Rough figures, taken from calculations and perturbed at random.

According to approximate DFT (r2SCAN), the energy barrier for three-dimensional migration for Ga migration by the vacancy mechanism in Si (Fd-3m, diamond-cubic, on Si's site, paired with a vacancy of Si, charge -1, unpaired electrons: 2) equals 1.21 eV.
For interstitial As diffusion in diamond-cubic Si (charge state -1), the approximate hybrid DFT (HSE06) energy barrier for three-dimensional migration is 0.97 eV.
For V_{O}-mediated C_{O} diffusion in α-quartz GeO2 (charge state -2), the approximate hybrid DFT (HSE06) migration energy barrier along the [0 0 1] direction is 3.37 eV.
Q: What is the approximate DFT (r2SCAN) energy barrier for three-dimensional migration for Pt migration by the interstitial mechanism in SiC (F-43m, 3C, charge +2)? A: about 2.4 eV.
Density functional theory with approximate DFT (r2SCAN) puts the energy barrier for three-dimensional migration for interstitial Cl diffusion in garnet Y3Al5O12 (charge state +1) at 0.8 eV.
Approximate hybrid DFT (HSE06) | interstitial P diffusion in orthorhombic Si2N2O (charge state -1) | migration energy barrier along the [0 0 1] direction | about 1.1 eV
For a system consisting of V_{Ta}-mediated Cr_{Ta} diffusion in bcc Ta, the approximate DFT (r2SCAN) energy barrier for three-dimensional migration is 1.14 eV.
Result for interstitial C diffusion in corundum Al2O3 (charge state +4) (remark: r2SCAN's barrier changed by +0.65 eV from the smaller supercell to the larger, so it may not be converged in the cell's size), approximate DFT (r2SCAN) level, energy barrier for three-dimensional migration: about 3.86 eV.
For a system consisting of interstitial Zr diffusion in α-quartz GeO2 (charge state +2) (remark: At the highest saddle the closed shell isn't the lowest electronic state), the approximate hybrid DFT (HSE06) migration energy barrier along the [0 0 1] direction is about 2.82 eV.
Applied to Be migration by the interstitial mechanism in GeO2 (P42/mnm, rutile, charge +2), approximate hybrid DFT (HSE06) gives the migration energy barrier along the [0 0 1] direction as 0.4 eV.
